compound; symmetry; method; hole eff. mass [m_0]
Na2ReCl6; P-3m1; ML-r2SCAN meta-GGA; 3.4
SrPdTeO6; P-31c; ML-r²SCAN+rVV10; 5.1
monoclinic FeSnMoO₆; C2/c; ML-r²SCAN+U; 9.8
trigonal NiThTeO₆; P3̄1c; ML-r²SCAN+U; 4.8